Approximate values: calculated results with some random noise added.

Approximate r2SCAN puts the ε(0/2−) − E_v for the V_Ga–Mg_Ga pair in ZB GaAs (remark: Mg_Ga–v_Ga(0) can rearrange into a lower defect; the host may rearrange around Mg_Ga–v_Ga(0); Mg_Ga–v_Ga can rearrange into a lower defect) at 0.15 eV.
The approximate r2SCAN result for the ε(2−/3−) − E_v of C on N's site next to Li on Al's site in wurtzite AlN (P63mc) (remark: C_N–Li_Al can rearrange into a lower defect) is 2.73 eV.
Our approximate HSE06 estimate of the ε(2+/0) − E_v for the La_Zr–Ca_Zr pair in monoclinic ZrO2 (remark: the host may rearrange around Ca_Zr–La_Zr(+2); the host may rearrange around Ca_Zr–La_Zr(0)) is 0.27 eV.
Turning to Al on Ge's site in α-quartz GeO2 (P3121), the approximate PBE0 ε(+/0) − E_v amounts to 1.0 eV.
The approximate r2SCAN prediction for the ε(−/2−) − E_v of the Cl_O–Cl_O pair in Cu2O (No. 224) is about 1.19 eV.
We consider the Si_Hf–C_O pair in monoclinic HfO2, for which the approximate r2SCAN ε(3+/2+) − E_v is 2.2 eV.
When the S_N–O_N pair in BN (No. 216) is treated with approximate HSE06, the ε(2+/0) − E_v is about 4.3 eV.
Entry for the W_Hf–La_Hf pair in m-HfO2: approximate HSE06 ε(+/0) − E_v = about 3.4 eV.
